Estimates for ideal, clean interfaces

Pnma MoGe2(101) on P42/mnm IrO2(101) / ML-r²SCAN+rVV10 / work of separation 2.65 J/m²
Sc3InN(110) [Pm-3m]/Pd16S7(110) [I-43m] junction / ML-r²SCAN+rVV10 / work of separation 3.89 J/m²
Cu(100) [Fm-3m]/ScN(100) [Fm-3m] junction / ML-r²SCAN+rVV10 (remark: this method failed a lab check: work of separation) / work of separation 1.59 J/m²
CrSb(0001) [P63/mmc]/YCu5(10-10) [P6/mmm] junction / ML-r²SCAN+rVV10 / work of separation 2.32 J/m²
P6/mmm YB2(11-20) on Fm-3m Na2S(111) / ML-r²SCAN+rVV10 (remark: this method failed a lab check: work of separation) / work of separation 0.87 J/m²
Fm-3m LaMg3(111) on I4/mmm BaO2(001) / ML-r²SCAN+rVV10 (remark: this method failed a lab check: work of separation) / work of separation 3.69 J/m²
MnPt(110) [P4/mmm]/ZnS(110) [F-43m] junction / ML-r²SCAN+rVV10 (remark: this method failed a lab check: work of separation) / work of separation 1.24 J/m²
V8N(110) [P42/mnm]/BaTiO3(010) [Amm2] junction / ML-r²SCAN+rVV10 (remark: this method failed a lab check: work of separation) / work of separation 2.44 J/m²
BaSnO3(110) [Pm-3m]/RbLaS2(0001) [R-3m] junction / ML-r²SCAN+rVV10 / work of separation 0.3 J/m²
Zr9S2(001) [I41/amd]/GdSb(100) [Fm-3m] junction / ML-r²SCAN+rVV10 / work of separation 2.74 J/m²
TiAl(101) on Pd2Si(11−21) (Fe2P structure) / ML-r²SCAN+rVV10 (remark: this method has passed no lab check, and failed one on pairs that react) / work of separation 3.47 J/m²
Fm-3m HoTe(100) on P-3m1 Mg3Sb2(10-11) / ML-r²SCAN+rVV10 (remark: this method failed a lab check: work of separation) / work of separation 0.76 J/m²
Th(111) [Fm-3m]/CuGaSe2(110) [I-42d] junction / ML-r²SCAN+rVV10 (remark: this method failed a lab check: work of separation) / work of separation 2.17 J/m²
P63/mmc Er(0001) on P4/mmm MnPt(101) / ML-r²SCAN+rVV10 / work of separation 3.32 J/m²
AgScO2(01-12) [R-3m]/SiC(100) [F-43m] junction / ML-r²SCAN+rVV10 / work of separation 2.65 J/m²
AlInAs2(112) [P-4m2] [zincblende (110)]/AlInP2(100) [P-4m2] [zincblende (110)] junction / ML-r²SCAN+rVV10 / work of separation 1.93 J/m²